# Machine-learning estimates for known or invented materials

Al4BiTe3 [R-3m, rhombohedral]; ML-r²SCAN+rVV10; G-modulus 15.6 GPa
a-Li-Si-B-O (cation ratio Li:Si:B = 41:35:24); ML-r²SCAN+rVV10 (remark: a learned potential made the glass); Young's modulus (Y) 60 GPa
SnBeAs2 [I-42d, tetragonal], zinc substituting for tin; ML-r²SCAN with HSE06 band edges (remark: further charges may be stable); (0/-1) acceptor level above the valence band 0.02 eV
Zn2AgMg3 [Cmmm, orthorhombic]; ML-DFT (r2SCAN); estimated Eg 0.00 eV
body-centered cubic Ta(110)/monoclinic Sc2Si2O7(010) interface; ML-r²SCAN+rVV10 (remark: this method failed a lab check); work of separation 1.68 J/m^2
Ru3Al on top of SiO2; ML-DFT (r2SCAN) (remark: a learned potential made the glass); unrelaxed W_sep 0.96 J/m^2
ML SnSe2/CuZn(110); ML-r²SCAN+rVV10 with HSE06 band edges (remark: this method failed a lab check); electron Schottky barrier 0.28 eV
KLiMoO4·H2O [Pbca]; ML-DFT (r2SCAN); effective mass (holes) 16.1 m0
amorphous Mg89Ge11 oxide; ML-r²SCAN+rVV10 (remark: a learned potential made the glass); formation energy per atom (E_form) -2.70 eV per atom
TaLuO4 [C2/c, monoclinic], oxygen vacancy (v_O) diffusion, ion charge: -2, path: the easiest; ML-r²SCAN on a learned potential's paths; diffusion barrier 0.76 eV
Y2Tl3AtPd2O8 [Pm, monoclinic]; ML-DFT (r2SCAN); static εr 26.8
Ga3IO8 [P2, monoclinic]; ML-optB86b-vdW; estimated Eg 0.77 eV
P4/mcc TaTe4(100) on Pbca ZnSb(010); ML-r²SCAN+rVV10 with HSE06 band edges (remark: this method failed a lab check); electron Schottky barrier 0.60 eV
(11-20)-oriented MgCa2BaSi2O8 surface [P-3m1, trigonal]; ML-DFT (r2SCAN); surface energy 1.16 J/m^2
Ba3HfSe5 [P-62m]; ML-DFT (r2SCAN); G-modulus 22.6 GPa
amorphous Si54Hf36B10 oxide; ML-DFT (r2SCAN) (remark: a learned potential made the glass); static dielectric constant ε0 7.21
CsSbP2S7 [Pm, monoclinic]; ML-r²SCAN+rVV10; bulk elastic modulus 16.5 GPa
ScSi2 [Cmcm, orthorhombic]; ML-DFT (r2SCAN); bulk elastic modulus 100 GPa
amorphous Sn36Te20S44; ML-r²SCAN+rVV10 (remark: a learned potential made the glass); formation energy per atom (E_form) -0.24 eV per atom
film of Ca(111) on InTaO4(010); ML-r²SCAN+rVV10 (remark: this method failed a lab check); work of separation 2.45 J/m^2
TmAl3(BO3)4 [R32], at 300 K; ML-DFT (r2SCAN); phonon thermal conductivity of the isotopically pure crystal 9.7 W/mK
InxGa1−xP (x = 0.5)–GaSb heterointerface, strained to In0.625Al0.375As (001); ML-HSE06 + SOC (remark: this method failed a lab check); Ev(In0.5Ga0.5P) - Ev(GaSb) -0.98 eV
Sc4Mg2Ti [R-3m]; ML-DFT (r2SCAN); bare plasma frequency ωpl 2.01 eV
tetragonal InGaP2(112) [zincblende (110)] deposited on hexagonal MoS2(0001), lattice match 2; ML-r²SCAN+rVV10 with HSE06 band edges; Ev(InGaP2) - Ev(MoS2) 0.15 eV
Hg2BF6 [P-1, triclinic]; ML-DD-RSH-CAM with spin-orbit coupling; estimated Eg 4.37 eV
Ca2Si7O16 [P-4b2]; ML-DFT (r2SCAN); ε_elec from r2SCAN 2.55
Zr8K2Rb [P6_3/mmc, hexagonal]; ML-DFT (r2SCAN); G-modulus 14.9 GPa
amorphous Zr-doped BaO (20 cation % Zr); ML-DFT (r2SCAN) (remark: a learned potential made the glass); static dielectric constant ε0 17.7
In0.6875Al0.3125P0.625Sb0.375–MgS1−xSex (x = 0.875) heterointerface, strained to InP (001); ML-HSE06 + SOC (remark: this method failed a lab check); Ev(In0.6875Al0.3125P0.625Sb0.375) - Ev(MgS0.125Se0.875) 2.09 eV
C13H13O5PW [P-1, triclinic]; ML-r²SCAN+rVV10; bulk elastic modulus 11.3 GPa
TiGe2F8 [C2/m]; ML-hybrid DFT (HSE06); estimated Eg 3.96 eV
SrMnO2H2Br2 [I-4, tetragonal]; ML-DFT (r2SCAN); electron band mass 0.39 m0